BeMnO2(100) [Pca2_1], from the bulk band edges
functional: ML-r2SCAN meta-GGA
ionization potential: 4.6 eV

KCr5O8(91-1) [C2/m], from the bulk band edges
functional: ML-r2SCAN meta-GGA
ionization potential: 4.8 eV

Ba2RuO4(011) [Fddd], from the bulk band edges
functional: ML-r2SCAN meta-GGA
ionization potential: 2.4 eV

Pb2Zr7O16(11-23) [R-3], from the bulk band edges
functional: ML-r2SCAN meta-GGA
ionization potential: 6.1 eV

Li3POS3(100) [Cmc2_1], from the bulk band edges
functional: ML-HSE06 hybrid DFT
ionization potential: 6.5 eV

Li2CaHfO4(010) [Pmn2_1], from the bulk band edges
functional: ML-r2SCAN+U
ionization potential: 6.1 eV

BaSr2Sb2(0001) [P-3m1], from the bulk band edges
functional: ML-r2SCAN+rVV10
ionization potential: 3.0 eV

K2CdCl4(101) [I4/mmm], from the bulk band edges
functional: ML-r2SCAN+rVV10
ionization potential: 6.7 eV

Fe2BeO4 [C2/m], (100) surface, from the bulk band edges
functional: ML-HSE06 hybrid DFT
ionization potential: 7.2 eV

CoAlF6(10-14) [R-3], from the bulk band edges
functional: ML-r2SCAN+U
ionization potential: 11.0 eV

MgZr6CuW3O21(010) [P1], from the bulk band edges
functional: ML-HSE06 hybrid DFT
ionization potential: 5.4 eV

Ba4B6O13(001) [P-1], from the bulk band edges
functional: ML-r2SCAN meta-GGA
ionization potential: 5.4 eV

Bi3ScS6(010) [Cmc2_1], from the bulk band edges
functional: ML-r2SCAN+rVV10
ionization potential: 6.3 eV

YMnAsO(100) [P4/nmm], from the bulk band edges
functional: ML-r2SCAN meta-GGA
ionization potential: 3.7 eV

Rb3NaZrTe4(0001) [P-3m1], from the bulk band edges
functional: ML-HSE06 hybrid DFT
ionization potential: 3.8 eV

Ca2V2O7 [P-1], (01-1) surface, from the bulk band edges
functional: ML-HSE06 hybrid DFT
ionization potential: 8.3 eV

KYZrO4 [Pmc21], (011) surface, from the bulk band edges
functional: ML-HSE06 hybrid DFT
ionization potential: 5.8 eV

Ge4As2Te7(0001) [R-3m], from the bulk band edges
functional: ML-HSE06 hybrid DFT
ionization potential: 4.4 eV

Al2Ga3Sb5 [P63mc], (10-10) surface, from the bulk band edges
functional: ML-r2SCAN+rVV10
ionization potential: 4.6 eV

Mg2Ti2MoPdO10(001) [Imma], from the bulk band edges
functional: ML-HSE06 hybrid DFT
ionization potential: 6.8 eV

Ca4MgO5(11-20) [R-3m], from the bulk band edges
functional: ML-r2SCAN+U
ionization potential: 4.4 eV

Sr3TaAs3O [Pnma], (001) surface, from the bulk band edges
functional: ML-HSE06 hybrid DFT
ionization potential: 4.1 eV

Na5Sb2O10(010) [Cc], from the bulk band edges
functional: ML-r2SCAN meta-GGA
ionization potential: 5.1 eV

PbAl2Ge2O8(011) [P2_1/c], from the bulk band edges
functional: ML-HSE06 hybrid DFT
ionization potential: 8.2 eV

SnAs2P4S6 [P1], (110) surface, from the bulk band edges
functional: ML-HSE06 hybrid DFT
ionization potential: 6.1 eV

Al2WO6(001) [P4_2/mnm], from the bulk band edges
functional: ML-HSE06 hybrid DFT
ionization potential: 6.1 eV

Na2Ca(O2)2(101) [Immm], from the bulk band edges
functional: ML-HSE06 hybrid DFT
ionization potential: 4.1 eV

CsSrYCl6(11-20) [P312], from the bulk band edges
functional: ML-r2SCAN+rVV10
ionization potential: 8.0 eV

Rb2MoCl6(001) [C2/m], from the bulk band edges
functional: ML-r2SCAN+U+rVV10
ionization potential: 6.3 eV

NaCdP(111) [P4/nmm], from the bulk band edges
functional: ML-HSE06 hybrid DFT
ionization potential: 3.7 eV

InVTe2O8(010) [P2_1/c], from the bulk band edges
functional: ML-HSE06 hybrid DFT
ionization potential: 8.3 eV

Fr2Li4In3Ga3As8 [I-42d], (110) surface, from the bulk band edges
functional: ML-r2SCAN meta-GGA
ionization potential: 4.0 eV